Estimates from a network trained on simulations for real and hypothetical materials (not simulated directly).

With ML-r2SCAN+rVV10, we obtain for the (20-1) surface of K2SmP2S7 (space group C2) a surface energy of 0.27 J/m².